Rough figures, taken from calculations and perturbed at random.

With approximate HSE06, the (0/-) CTL below the CBM for a substitutional beryllium dopant next to a substitutional nitrogen dopant (Be_C–N_C) in carbon (C) (Fd-3m) is 3.96 eV.
Estimated grain boundary segregation energy per defect for a Σ19(116) grain boundary in W with B at interstitial site 2 (approximate HSE06 (Ansatz, on a learned potential's structure, mesh ang: 32)): about -4.1 eV.
For the binding energy for neutral defects (positive if bound) for a germanium dopant on a gallium site next to a tin dopant on a gallium site (Ge_Ga–Sn_Ga) in wurtzite gallium nitride, the approximate HSE06 value is about -0.40 eV.
With the approximate HSE06 functional, the binding energy for Fermi energy at the conduction band edge (positive if bound) for an aluminum dopant on a silicon site next to a phosphorus dopant on a silicon site (Al_Si–P_Si) in 4H-silicon carbide works out to 0.63 eV.
Going by approximate r2SCAN, the highest transition-state energy among solute hops for the cadmium–vacancy pair moving on the zinc sublattice in zinc blende ZnSe (doubly negative) should be about 1.0 eV.
Question: For the interface of Ge on Si(111), what is the band offset CBM(Ge) − CBM(Si) in approximate r2SCAN? Answer: about 0.39 eV.
The approximate HSE06 functional places the binding energy for neutral defects (positive if bound) for a copper dopant on a zinc site next to a silicon dopant on a zinc site (Cu_Zn–Si_Zn) in wurtzite zinc oxide at 1.43 eV.
Approximate HSE06 | a scandium dopant on a hafnium site next to a scandium dopant on a hafnium site (Sc_Hf–Sc_Hf) in HZO (HfZrO4) (Pc, an ordered alloy) (remark: the host may rearrange around Sc_Hf–Sc_Hf(+1)) | (+/0) CTL above the VBM | 0.64 eV
Property: n-type Schottky barrier; system: TiRe/O-terminated diamond (111) (remark: this method failed its lab check); approximate r²SCAN with HSE06 band edges value: about 3.4 eV.
